These calculated values have been blurred a little, so none is exact

Q: What does approximate hybrid DFT (HSE06) give for N substituting for O complexed with Y substituting for Hf in zircon-type HfSiO4 (remark: N_O–Y_Hf(+4) may not be converged; the host may rearrange around N_O–Y_Hf(+1); the host may rearrange around N_O–Y_Hf(+4))?
A: The transition level ε(1+/4+) measured down from the CBM is 5.54 eV.